Estimates for ideal, clean interfaces

| compound | method | work of separation [J/m²] |
|---|---|---|
| cubic BP(110)/orthorhombic KO(010) | ML-predicted r2SCAN+rVV10 | 0.47 |